formula, space group, theory, plasma frequency [eV]
Ba2Rh2Ge, No. 15, ML-DFT-r2SCAN, 2.3
Ta2Ni2Rh, No. 127, ML-DFT-r2SCAN, 3.6
Ba2Pd6As3, No. 189, ML-DFT-r2SCAN, 2.6
PYGe2, Amm2, ML-DFT-r2SCAN, 5.0